# ML estimates for possibly hypothetical materials (not first-principles results)

compound & theory & remark & result \\
\hline
Ga$_{0.3125}$In$_{0.6875}$As/GaSb$_{0.4375}$As$_{0.5625}$ interface, (001) orientation, at the in-plane lattice constant of InP & ML-HSE06 + SOC & this method failed a lab check & E$_{c}$(GaAs$_{0.5625}$Sb$_{0.4375}$) - E$_{c}$(In$_{0.6875}$Ga$_{0.3125}$As) 0.5 eV \\
Ge$_{0.96875}$Si$_{0.03125}$/Ge interface, (001) orientation, at the in-plane lattice constant of GaP & ML-HSE06 + SOC & this method failed a lab check & E$_{c}$(Ge) - E$_{c}$(Si$_{0.03125}$Ge$_{0.96875}$) 0.0 eV \\
Si$_{0.5625}$Ge$_{0.40625}$Sn$_{0.03125}$/Ge$_{0.125}$Si$_{0.875}$ interface, (001) orientation, at the in-plane lattice constant of Si$_{0.25}$Ge$_{0.75}$ & ML-HSE06 + SOC & this method failed a lab check & E$_{c}$(Si$_{0.875}$Ge$_{0.125}$) - E$_{c}$(Si$_{0.5625}$Ge$_{0.40625}$Sn$_{0.03125}$) -0.3 eV \\
CdSe/AlSb$_{0.6875}$As$_{0.3125}$ interface, (001) orientation, at the in-plane lattice constant of In$_{0.75}$Al$_{0.25}$As & ML-HSE06 + SOC & this method failed a lab check & E$_{c}$(AlAs$_{0.3125}$Sb$_{0.6875}$) - E$_{c}$(CdSe) 1.1 eV \\
Mg$_{0.5625}$Cd$_{0.4375}$Se/Ga$_{0.75}$Al$_{0.25}$Sb interface, (110) orientation, at the in-plane lattice constant of CdSe & ML-HSE06 + SOC & this method failed a lab check & E$_{c}$(Al$_{0.25}$Ga$_{0.75}$Sb) - E$_{c}$(Cd$_{0.4375}$Mg$_{0.5625}$Se) 0.5 eV \\
AlSb$_{0.5625}$As$_{0.4375}$/Al$_{0.8125}$In$_{0.1875}$As interface, (001) orientation, at the in-plane lattice constant of In$_{0.625}$Al$_{0.375}$As & ML-HSE06 + SOC & this method failed a lab check & E$_{c}$(In$_{0.1875}$Al$_{0.8125}$As) - E$_{c}$(AlAs$_{0.4375}$Sb$_{0.5625}$) -0.2 eV \\
CdS/Ga$_{0.5625}$Al$_{0.4375}$Sb interface, (001) orientation, at the in-plane lattice constant of InAs & ML-HSE06 + SOC & this method failed a lab check & E$_{c}$(Al$_{0.4375}$Ga$_{0.5625}$Sb) - E$_{c}$(CdS) 1.0 eV \\
Ga$_{0.875}$In$_{0.125}$As/In$_{0.5}$Ga$_{0.5}$As$_{0.8125}$P$_{0.1875}$ interface, (110) orientation, at the in-plane lattice constant of InP & ML-HSE06 + SOC & this method failed a lab check & E$_{c}$(In$_{0.5}$Ga$_{0.5}$As$_{0.8125}$P$_{0.1875}$) - E$_{c}$(In$_{0.125}$Ga$_{0.875}$As) 0.1 eV \\
AlAs/Ge$_{0.5625}$Si$_{0.4375}$ interface, (001) orientation, at the in-plane lattice constant of Si$_{0.125}$Ge$_{0.875}$ & ML-HSE06 + SOC & this method failed a lab check & E$_{c}$(Si$_{0.4375}$Ge$_{0.5625}$) - E$_{c}$(AlAs) -0.1 eV \\
Ge/In$_{0.6875}$Al$_{0.0625}$Ga$_{0.25}$As$_{0.375}$P$_{0.625}$ interface, (001) orientation, at the in-plane lattice constant of Si$_{0.03}$Ge$_{0.97}$ & ML-HSE06 + SOC & this method failed a lab check & E$_{c}$(In$_{0.6875}$Al$_{0.0625}$Ga$_{0.25}$As$_{0.375}$P$_{0.625}$) - E$_{c}$(Ge) -0.1 eV \\
Ga$_{0.0625}$In$_{0.9375}$As/Ga$_{0.3125}$Al$_{0.6875}$Sb interface, (001) orientation, at the in-plane lattice constant of Si$_{0.5}$Ge$_{0.5}$ & ML-HSE06 + SOC & this method failed a lab check & E$_{c}$(Al$_{0.6875}$Ga$_{0.3125}$Sb) - E$_{c}$(In$_{0.9375}$Ga$_{0.0625}$As) 0.6 eV \\
In$_{0.875}$Al$_{0.125}$As$_{0.5625}$P$_{0.4375}$/ZnTe$_{0.8125}$S$_{0.1875}$ interface, (110) orientation, at the in-plane lattice constant of InAs$_{0.5}$P$_{0.5}$ & ML-HSE06 + SOC & this method failed a lab check & E$_{c}$(ZnS$_{0.1875}$Te$_{0.8125}$) - E$_{c}$(In$_{0.875}$Al$_{0.125}$As$_{0.5625}$P$_{0.4375}$) 0.9 eV \\
Mg0.3125Zn0.6875O/Mg0.125Cd0.0625Zn0.8125O on Mg0.125Zn0.875O(0001) & ML-HSE06 + SOC & this method failed a lab check & E$_{c}$(Mg$_{0.125}$Cd$_{0.0625}$Zn$_{0.8125}$O) - E$_{c}$(Mg$_{0.3125}$Zn$_{0.6875}$O) -0.4 eV \\
Ga$_{0.1875}$In$_{0.8125}$As/Al$_{0.625}$Ga$_{0.375}$As$_{0.4375}$Sb$_{0.5625}$ interface, (110) orientation, at the in-plane lattice constant of ZnTe & ML-HSE06 + SOC & this method failed a lab check & E$_{c}$(Al$_{0.625}$Ga$_{0.375}$As$_{0.4375}$Sb$_{0.5625}$) - E$_{c}$(In$_{0.8125}$Ga$_{0.1875}$As) 1.1 eV \\
Al$_{0.4375}$In$_{0.5625}$As/AlSb interface, (110) orientation, at the in-plane lattice constant of Ge & ML-HSE06 + SOC & this method failed a lab check & E$_{c}$(AlSb) - E$_{c}$(In$_{0.5625}$Al$_{0.4375}$As) -0.1 eV \\
InSb$_{0.0625}$As$_{0.9375}$/In$_{0.8125}$Al$_{0.1875}$As$_{0.75}$Sb$_{0.25}$ interface, (001) orientation, at the in-plane lattice constant of InP & ML-HSE06 + SOC & this method failed a lab check & E$_{c}$(In$_{0.8125}$Al$_{0.1875}$As$_{0.75}$Sb$_{0.25}$) - E$_{c}$(InAs$_{0.9375}$Sb$_{0.0625}$) 0.3 eV \\
Zn0.125Cd0.625Mg0.25Te/CdSe0.125Te0.875 on CdTe(110) & ML-HSE06 + SOC & this method failed a lab check & E$_{c}$(CdSe$_{0.125}$Te$_{0.875}$) - E$_{c}$(Zn$_{0.125}$Cd$_{0.625}$Mg$_{0.25}$Te) -0.4 eV \\
In0.4375Ga0.5625As/InP on GaAs(001) & ML-HSE06 + SOC & this method failed a lab check & E$_{c}$(InP) - E$_{c}$(In$_{0.4375}$Ga$_{0.5625}$As) 0.2 eV \\
Ga$_{0.0625}$Al$_{0.9375}$Sb/Ga$_{0.6875}$Al$_{0.3125}$Sb interface, (001) orientation, at the in-plane lattice constant of In$_{0.6875}$Ga$_{0.3125}$As & ML-HSE06 + SOC & this method failed a lab check & E$_{c}$(Al$_{0.3125}$Ga$_{0.6875}$Sb) - E$_{c}$(Al$_{0.9375}$Ga$_{0.0625}$Sb) 0.1 eV \\
AlSb$_{0.125}$As$_{0.875}$/InP$_{0.6875}$As$_{0.3125}$ interface, (001) orientation, at the in-plane lattice constant of In$_{0.25}$Al$_{0.75}$As & ML-HSE06 + SOC & this method failed a lab check & E$_{c}$(InAs$_{0.3125}$P$_{0.6875}$) - E$_{c}$(AlAs$_{0.875}$Sb$_{0.125}$) -0.5 eV \\
Zn$_{0.6875}$Mg$_{0.3125}$O/CdO interface, (0001) orientation, at the in-plane lattice constant of GaN & ML-HSE06 + SOC & this method failed a lab check & E$_{c}$(CdO) - E$_{c}$(Mg$_{0.3125}$Zn$_{0.6875}$O) -1.6 eV \\
AlSb$_{0.25}$As$_{0.75}$/AlSb$_{0.5625}$As$_{0.4375}$ interface, (001) orientation, at the in-plane lattice constant of AlAs$_{0.6875}$Sb$_{0.3125}$ & ML-HSE06 + SOC & this method failed a lab check & E$_{c}$(AlAs$_{0.4375}$Sb$_{0.5625}$) - E$_{c}$(AlAs$_{0.75}$Sb$_{0.25}$) 0.1 eV \\
CdSe/Ga$_{0.125}$In$_{0.875}$As interface, (001) orientation, at the in-plane lattice constant of In$_{0.375}$Ga$_{0.625}$As & ML-HSE06 + SOC & this method failed a lab check & E$_{c}$(In$_{0.875}$Ga$_{0.125}$As) - E$_{c}$(CdSe) -0.1 eV \\
Zn0.3125Cd0.6875Te/InSb on InAs0.4375Sb0.5625(001) & ML-HSE06 + SOC & this method failed a lab check & E$_{c}$(InSb) - E$_{c}$(Zn$_{0.3125}$Cd$_{0.6875}$Te) -0.5 eV \\